Estimated by a model fitted to DFT

## Fm-3m PrH2(111) on Im-3m W(110)
ML-predicted r2SCAN+rVV10 results
ideal work of separation: 2.7 J m-2

## P42/mnm MoO2(100) on Fm-3m PbS(111)
ML-predicted r2SCAN+rVV10 results
remark: this method failed a lab check: work of separation
ideal work of separation: 0.5 J m-2

## Si (110) [Fd-3m] covered by LaMg (111) [Pm-3m]
ML-predicted r2SCAN+rVV10 results
remark: this method failed a lab check: work of separation
ideal work of separation: 2.6 J m-2

## VFeSb (110) [F-43m] covered by NiAl (110) [Pm-3m]
ML-predicted r2SCAN+rVV10 results
remark: this method failed a lab check: work of separation
ideal work of separation: 3.6 J m-2

## CuSe2 (001) [Pnnm] covered by NiSi (001) [Pnma]
ML-predicted r2SCAN+rVV10 results
ideal work of separation: 1.6 J m-2

## LaPb3 (110) [Pm-3m] covered by Ta3Al2C (110) [P4_132]
ML-predicted r2SCAN+rVV10 results
ideal work of separation: 2.3 J m-2

## Ag (111) on top of RhSi (110)
ML-predicted r2SCAN+rVV10 results
remark: this method has passed no lab check, and failed one on pairs that react
ideal work of separation: 2.2 J m-2

## PdHg (111) [P4/mmm] covered by V (100) [Im-3m]
ML-predicted r2SCAN+rVV10 results
ideal work of separation: 3.6 J m-2